Properties predicted by machine learning for materials that may not exist (not calculations).

amorphous Si20.9Hf8.6Y6.5O54.4N9.6 by ML-r²SCAN with HSE06's shift (remark: a learned potential made the glass; this method failed a lab check) → predicted Tauc-plot optical bandgap 4.99 eV
amorphous Zr33Y3Al1.5O41.9N20.6 by ML-r²SCAN with HSE06's shift (remark: a learned potential made the glass; this method failed a lab check) → predicted Tauc-plot optical bandgap 3.33 eV